Estimated by a model fitted to DFT

{"compound": "InSe(0001) (P-6m2) on rhombohedral Sb2TeSe2(0001)", "method": "ML-predicted r2SCAN+rVV10", "W_sep [J/m^2]": 0.3}
{"compound": "Cd(0001) deposited on KBr(001)", "method": "ML-predicted r2SCAN+rVV10", "remark": "this method failed a lab check: a work of adhesion's change between two substrates", "W_sep [J/m^2]": 0.3}
{"compound": "orthorhombic Nb5B6(010) on cubic TaC(100)", "method": "ML-predicted r2SCAN+rVV10", "W_sep [J/m^2]": 5.5}
{"compound": "cubic MgAl2O4(110) on ilmenite-type CaSnO3(10-14)", "method": "ML-predicted r2SCAN+rVV10", "W_sep [J/m^2]": 1.8}
{"compound": "cubic TaC(100) on orthorhombic GaO2H(100)", "method": "ML-predicted r2SCAN+rVV10", "remark": "this method failed a lab check: work of separation", "W_sep [J/m^2]": 0.6}
{"compound": "cubic ScAs(100) on tetragonal Ta2Se(001)", "method": "ML-predicted r2SCAN+rVV10", "W_sep [J/m^2]": 0.4}
{"compound": "R32 Ni3Se2(10-11) on Pbam PbZrO3(001)", "method": "ML-predicted r2SCAN+rVV10", "remark": "this method failed a lab check: work of separation", "W_sep [J/m^2]": 0.9}
{"compound": "orthorhombic W2C(010) on fcc Pd(110)", "method": "ML-predicted r2SCAN+rVV10", "W_sep [J/m^2]": 4.6}
{"compound": "Pm-3m NbIr3(110) on P63/mmc AuSn(10-11)", "method": "ML-predicted r2SCAN+rVV10", "W_sep [J/m^2]": 3.5}
{"compound": "hexagonal Ru(0001) on hexagonal NbSe2(0001)", "method": "ML-predicted r2SCAN+rVV10", "W_sep [J/m^2]": 1.9}
{"compound": "orthorhombic SrCaGe(001) on tetragonal AgGaS2(110)", "method": "ML-predicted r2SCAN+rVV10", "W_sep [J/m^2]": 1.2}
{"compound": "B2 TiTc(111) on body-centered tetragonal In(001)", "method": "ML-predicted r2SCAN+rVV10", "W_sep [J/m^2]": 2.9}